Machine-learning estimates, not calculations

Within ML-estimated r2SCAN+rVV10, the cubic LuMg (100)/rhombohedral Ti2O3 (0001) interface is found to have an ideal work of separation (W_sep) of 2.52 J/m².
Within ML-estimated r2SCAN+rVV10, the hexagonal Ru7B3 (10-10)/orthorhombic BeSiN2 (010) interface (remark: this method failed a lab check: work of separation) is found to have an ideal work of separation (W_sep) of 2.8 J/m².
the orthorhombic RuGa2 (010)/rhombohedral GeSb2Te4 (0001) interface was studied in ML-estimated r2SCAN+rVV10, where its ideal work of separation (W_sep) equals 0.98 J/m².
the cubic LuPd (100)/NaCl-type ThGe (100) interface was studied in ML-estimated r2SCAN+rVV10, where its ideal work of separation (W_sep) equals 2.23 J/m².
Within ML-estimated r2SCAN+rVV10, the bcc Nb (110)/β-Mn-type Mo3Al2C (100) interface is found to have an ideal work of separation (W_sep) of 4.73 J/m².
F-43m GaN(110) on Fd-3m Si(100) was studied in ML-estimated r2SCAN+rVV10, where its ideal work of separation (W_sep) equals 2.4 J/m².
Within ML-estimated r2SCAN+rVV10, the orthorhombic FeAl3Si2 (001)/tetragonal TiAlN2 (110) [rock salt (100)] interface is found to have an ideal work of separation (W_sep) of 2.29 J/m².
the orthorhombic Sr2Si (001)/SiO2 (101) (P41212) interface was studied in ML-estimated r2SCAN+rVV10, where its ideal work of separation (W_sep) equals 2.89 J/m².
P63/mmc Ti(10-11) on Fd-3m LuIr2(110) was studied in ML-estimated r2SCAN+rVV10, where its ideal work of separation (W_sep) equals 5.53 J/m².
the cubic Fe (111)/cubic Mo3Ge (100) interface was studied in ML-estimated r2SCAN+rVV10, where its ideal work of separation (W_sep) equals 4.63 J/m².
Within ML-estimated r2SCAN+rVV10, the B2 VTc (110)/CsCl-type TlCl (100) interface (remark: this method failed a lab check: work of separation) is found to have an ideal work of separation (W_sep) of 0.6 J/m².
the tetragonal PdHg (110)/orthorhombic TiSi (001) interface was studied in ML-estimated r2SCAN+rVV10, where its ideal work of separation (W_sep) equals 2.33 J/m².
the InSe (0001) (P-6m2)/orthorhombic SrGa2Te4 (010) interface was studied in ML-estimated r2SCAN+rVV10, where its ideal work of separation (W_sep) equals 0.27 J/m².
Sn-terminated orthorhombic perovskite-structured CaSnO3 (010) with a Pd (001) overlayer was studied in ML-estimated r2SCAN+rVV10 (remark: this method failed a lab check: a work of adhesion's change between two substrates), where its separation work equals 1.96 J/m².
Within ML-estimated r2SCAN+rVV10, the tetragonal Zr3GeO8 (101)/ferroelectric orthorhombic HfO2 (210) interface is found to have an ideal work of separation (W_sep) of 3.39 J/m².
the D03 Fe3Si (110)/antifluorite Mg2Si (111) interface was studied in ML-estimated r2SCAN+rVV10 (remark: this method failed a lab check: work of separation), where its ideal work of separation (W_sep) equals 1.68 J/m².